Machine-learning estimates for possibly hypothetical materials.

| Formula | Theory | ρ_mass [g cm⁻³] |
|---|---|---|
| non-crystalline TaO1.47N0.69 | an ML model of a learned potential | 6.09 |
| non-crystalline Si0.53Al0.4Ta0.07O1.43N0.27 | an ML model of a learned potential | 3.04 |
| non-crystalline Te58Ge42 | an ML model of a learned potential | 5.45 |
| amorphous As26Se61Te13 | an ML model of a learned potential | 4.47 |
| amorphous Sc52Sb48 oxide | an ML model of a learned potential | 4.30 |
| amorphous Ge76La24 oxynitride with 12% N | an ML model of a learned potential | 4.46 |
| amorphous Ge24As17S59 | an ML model of a learned potential | 2.85 |
| non-crystalline Ta2O5-doped SiO2 (9.9 mol% Ta2O5) | an ML model of a learned potential | 3.07 |
| amorphous As66Ta34 oxynitride with 17% N | an ML model of a learned potential | 5.15 |
| amorphous Si69Al25Ti6 oxynitride with 32% N | an ML model of a learned potential | 2.69 |
| non-crystalline Se60Sb19S12Ge9 | an ML model of a learned potential | 4.46 |
| non-crystalline La2O3-SiO2-Y2O3 (30.5 mol% SiO2 and 3.4 mol% Y2O3, balance La2O3) | an ML model of a learned potential | 5.58 |
| non-crystalline SiO2-Al2O3-La2O3 (molar ratio 67.5:25.8:6.6) | an ML model of a learned potential | 2.87 |
| non-crystalline S65Ge26Ga9 | an ML model of a learned potential | 2.74 |
| amorphous Si20Sb5Te62Se13 | an ML model of a learned potential | 4.64 |
| amorphous As32Ge19Te49 | an ML model of a learned potential | 5.16 |
| amorphous Ge17S64Se19 | an ML model of a learned potential | 2.63 |
| non-crystalline Se37Sb23Ge22Si18 | an ML model of a learned potential | 4.42 |
| non-crystalline Si0.46Y0.31Ta0.23O1.22N0.5 | an ML model of a learned potential | 4.97 |
| amorphous Si39Al38Y23 oxynitride with 5% N | an ML model of a learned potential | 3.25 |
| amorphous S59Pa41 oxynitride with 6% N | an ML model of a learned potential | 3.96 |
| non-crystalline S49Ge22Se13Sb9Si7 | an ML model of a learned potential | 3.19 |
| amorphous Si66Ga34 oxide | an ML model of a learned potential | 2.68 |
| amorphous As37Sb5Se33Te25 | an ML model of a learned potential | 4.83 |
| non-crystalline SrO-SiO2-Ta2O5 (molar ratio 62.4:30.1:7.5) | an ML model of a learned potential | 4.57 |
| non-crystalline S68As15Si11Ge6 | an ML model of a learned potential | 2.25 |
| non-crystalline Se58Sb23S12Si7 | an ML model of a learned potential | 4.43 |
| non-crystalline Si0.58Al0.22Sr0.2O1.57N0.08 | an ML model of a learned potential | 2.89 |
| non-crystalline S59Sb22Si10As9 | an ML model of a learned potential | 3.17 |
| non-crystalline Te69Ge26Se5 | an ML model of a learned potential | 5.24 |
| non-crystalline Al2O3-SrO-SiO2 (molar ratio 48.1:28.1:23.7) | an ML model of a learned potential | 3.11 |
| non-crystalline Si0.61Ta0.26La0.13O1.28N0.52 | an ML model of a learned potential | 4.63 |